Properties predicted by machine learning (not calculations).

Crystal  Theory  Remark  Result
a-SiO2-SrO-Al2O3 (molar ratio 80.2:15.6:4.2)  ML-r2SCAN  a learned potential made the glass  estimated band gap including tail states 4.5 eV
a-Si0.71Al0.29O1.3N0.37  an ML model of a learned potential  -  mass density ρm 2.6 g cm⁻³